# Output of a DFT surrogate for known or invented materials (not calculations)

Ba2CuInN3 (P-1) by ML-r²SCAN -> cohesive energy E_c 3.9 eV per atom
Lu3AuO (Cmcm) by ML-r2SCAN+rVV10 -> cohesive energy E_c 5.8 eV per atom
Fe2Co3IrAu6 (P21/m) by ML-r²SCAN -> cohesive energy E_c 4.2 eV per atom
Pd3SiP7 (P21/m) by ML-r²SCAN -> cohesive energy E_c 4.1 eV per atom